Machine-learning estimates for known or invented materials (not simulated directly).

ML-DFT-r2SCAN run on Mg2Ag8Ga in Pmmm finished: energy of formation = -0.1 eV/atom